Estimated by a model fitted to DFT

ML-predicted r2SCAN+rVV10 gives Rh(111) on NbN(001) (rock salt structure) (remark: this method has passed no lab check, and failed one on pairs that react) an interface separation energy of 3.73 J m-2.

ML-predicted r2SCAN+rVV10 gives a Ti2GaN(0001)/YCo5(0001) stack a work of separation per unit area of 5.19 J m-2.

ML-predicted r2SCAN+rVV10 gives Fm-3m PbS(110) on Pm-3m Ca3PN(110) a work of separation per unit area of 1.02 J m-2.

ML-predicted r2SCAN+rVV10 gives a MoP(10-11)/LaTe(100) stack a work of separation per unit area of 1.88 J m-2.